AuCu₆Ge₂ in #189, neutral vacancy on the gold sublattice (V_Au), Au-rich by ML-r²SCAN -> energy of formation with atoms fixed at their unrelaxed positions 0.94 eV
OsFe₅SrO₁₁ in #164 by ML-r2SCAN+U -> Young's modulus 179 GPa
VTa₂O₆ in #136, (211) surface plane, from the bulk band edges by ML-r2SCAN+U -> E_vac − E_CBM 4.30 eV
ZnMg₆Si₂ in #12 by ML-r²SCAN -> average interband ε₂ between 800 and 2500 nm 40.2